{"compound": "PdLi2S", "space_group": "F-43m", "method": "ML-DFT (PBEsol)", "density [g/cm³]": 4.68}
{"compound": "potassium(110) coating on yttrium orthovanadate (100)", "method": "ML-r²SCAN+rVV10", "spacing [Å]": 1.82}